Neural-network predictions.

MgRh2Co (space group Imm2) by ML-r2SCAN meta-GGA => mean atomic volume 13.8 Å³ per atom
MgRuIr6 (space group P4/mmm) by ML-r2SCAN meta-GGA => worst-axis ρ_0λ 12.1 ×10⁻¹⁶ Ω m²